Machine-learning estimates for materials that may not exist.

Calculations on ZnCo2Ge2 [No. 51] with ML-revTPSS yield a maximum magnetic moment on an individual atom of 0.316 μ_B.
Calculations on Ba3Sr3Mn4Cr2O18 [P321] with ML-DFT-r2SCAN yield a maximum magnetic moment on an individual atom of 2.79 μ_B.
Calculations on CoOs3Ga6 [I41md] with ML-DFT-r2SCAN yield a maximum magnetic moment on an individual atom of 1.04 μ_B.
With ML-r2SCAN+rVV10, we obtain for Mn3Li2Te4 [No. 72] a maximum magnetic moment on an individual atom of 4.3 μ_B.
With ML-r2SCAN+U, we obtain for MnSr3O5 [No. 139] a maximum magnetic moment on an individual atom of 2.41 μ_B.
With ML-r2SCAN+U, we obtain for Mo2CrAlO8 [No. 20] a maximum magnetic moment on an individual atom of 2.41 μ_B.
Calculations on BiCoSn2O6 [No. 14] with ML-DFT-HSE06 yield a maximum magnetic moment on an individual atom of 2.60 μ_B.
Calculations on Pr4UN5 [I4/m] with ML-r2SCAN+rVV10 (remark: 4f moments left out) yield a maximum magnetic moment on an individual atom of 0.92 μ_B.